ML estimates for real and hypothetical materials (not calculations).

ML-DFT (r2SCAN) predicts that orthorhombic TaCrCo (Imma, #74) has a plasma frequency of 3.30 eV. ML-r²SCAN with HSE06's shift predicts that amorphous Ge30S7Ga63 (remark: a learned potential made the glass; this method failed a lab check) has an estimated E_Tauc of 0.68 eV. ML-DFT (r2SCAN) predicts that monoclinic Cs2AgAlCl6 (P21, #4) has an ε_elec from r2SCAN of 2.88. ML-DFT (r2SCAN) predicts that trigonal Ta2MoN5 (P321, #150) has a plasma frequency of 1.64 eV.